| compound | space group | case | functional | remark | result |
|---|---|---|---|---|---|
| SrMn2W2Al2Ge2 | Imma | - | ML-revTPSS | - | enthalpy of formation -0.14 eV atom⁻¹ |
| CsLuZnTe3 (130) | Cmcm | - | ML-r2SCAN+rVV10 | - | specific surface energy 0.37 J/m² |
| Al2AsGe3 | P21 | - | ML-r2SCAN | - | enthalpy of formation -0.16 eV atom⁻¹ |
| ordered ErNi2Sb0.5As0.5P2 | Pnma | - | ML-r2SCAN | - | ωp 3.12 eV |
| K0.5Na0.5SbO3/KTa0.5Nb0.5O3 on a (001) NaTa0.75Nb0.25O3 substrate | - | - | an ML model of a dielectric-dependent hybrid + SOC | this method failed a lab check | VBO (K0.5Na0.5SbO3 − KTa0.5Nb0.5O3) -0.51 eV |
| Y3Ho3In3Ag | C2/m | - | ML-r2SCAN | - | ωp 1.92 eV |
| Cs2GaAlTe4 | I-4 | - | ML-r2SCAN+rVV10 | - | estimated band gap 1.95 eV |
| AlGaN (Al fraction 0.375)/In0.0625Al0.875Ga0.0625N on a (0001) GaN substrate | - | - | ML-HSE06 + SOC | this method failed a lab check | VBO (Al0.375Ga0.625N − In0.0625Al0.875Ga0.0625N) 0.25 eV |
| a-Ta0.52Zn0.24Ga0.13W0.11O2.065 | - | - | ML-r2SCAN+rVV10 | a learned potential made the glass | material density 6.85 g/cm³ |
| amorphous Hf66Lu34 oxide | - | - | ML-r2SCAN+rVV10 | a learned potential made the glass | modulus of elasticity in tension 140 GPa |
| a-Al0.7La0.3O1.5 | - | - | ML-HSE06 | a learned potential made the glass | estimated band gap (tail states included) 5.25 eV |
| Ni(H2SO4)2(HSO4)2 | P21/c | - | ML-r2SCAN+U+rVV10 | without LO-TO splitting | maximum zone-center phonon frequency (no LO-TO splitting) 3442 1/cm |
| monolayer TiS3 on Al(110) | - | - | ML-r2SCAN+rVV10 with HSE06 band edges | this method failed a lab check | n-SBH 0.12 eV |
| Ca6Lu2V2S12O3 | R-3 | - | ML-r2SCAN | - | modulus of rigidity (G) 22.1 GPa |
| SrCu3Pt4S12 | Im-3 | - | ML-r2SCAN | without LO-TO splitting | maximum zone-center phonon frequency (no LO-TO splitting) 372 1/cm |
| LiIO2F2 (010) | Cmcm | - | ML-r2SCAN | - | ionization potential (IP) 8.42 eV |
| LaNd3Ga4O12 (100) | Pm | - | ML-r2SCAN | - | specific surface energy 1.41 J/m² |
| stack of two V4Ni2PdTe12 monolayers | - | - | ML-r2SCAN+rVV10 | this method failed a lab check | work of separation W_sep 0.375 J/m² |
| InAlP (In fraction 0.875)/Al0.375Ga0.625As0.5625Sb0.4375 on a (001) InAs0.3125P0.6875 substrate | - | - | ML-HSE06 + SOC | this method failed a lab check | CBO (Al0.375Ga0.625As0.5625Sb0.4375 − In0.875Al0.125P) 0.28 eV |
| KTlGeSe3 | C2/m | (100) surface, from the bulk band edges | ML-r2SCAN+rVV10 | - | ionization potential (IP) 4.94 eV |
| P4/mcc TaTe4(110) on I-42d AgAlS2(101) | - | - | ML-r2SCAN+rVV10 with HSE06 band edges | this method failed a lab check | n-SBH 1.65 eV |
| Mn4Al3Bi | P4/nmm | - | ML-r2SCAN | - | modulus of rigidity (G) 29.8 GPa |
| cubic HoTl(110)/monoclinic Y2Si2O7(110) contact | - | - | ML-r2SCAN+rVV10 with HSE06 band edges | this method failed a lab check; 4f levels left out | n-SBH 1.33 eV |
| AlVO4 | I-43d | - | ML-r2SCAN | - | estimated band gap 4.05 eV |
| SrLaAgSeS2 (001) | Cmcm | from the bulk band edges | ML-HSE06 | - | ionization potential (IP) 5.77 eV |
| AlCr on an amorphous ZrO2 substrate | - | - | ML-r2SCAN | a learned potential made the glass; this method failed a lab check | effective work function 3.65 eV |
| interface between VAu2 and ZnTe(110) | - | - | ML-r2SCAN with HSE06 band edges | this method failed a lab check | n-SBH 1.21 eV |
| LaNd2As3P6O27 | R3m | - | ML-r2SCAN | - | total (electronic + ionic) dielectric constant 7.3 |
| Zr4Co2In4Sb | Pmc21 | - | ML-r2SCAN | - | bulk elastic modulus 102 GPa |
| a-Sn0.65Si0.21Zn0.14O1.86 | - | - | ML-r2SCAN+rVV10 | a learned potential made the glass | formation energy -1.96 eV atom⁻¹ |
| cubic HoMg(100) grown on rhombohedral In(01-12), lattice match 2 | - | - | ML-r2SCAN+rVV10 | this method failed a lab check | W_sep 2.32 J/m² |
| Nb7In | Im-3m | - | ML-r2SCAN+rVV10 | - | enthalpy of formation -0.01 eV atom⁻¹ |